Machine-learning estimates, not calculations

cubic Mo3Ga(100) with a cubic NbC(100) overlayer was studied in estimated r2SCAN+rVV10, where its work of separation equals 2.93 J/m².